Machine-learning estimates:

Q: What does ML-r2SCAN+U+rVV10 give for Cs3RbV2CuBr12 (I-4)?
A: The estimated E_gap is 0.31 eV.

Task: estimate the ML-DFT-r2SCAN result for La3Eu3ZnInB2 (C2/m).
Answer: estimated E_gap 0.00 eV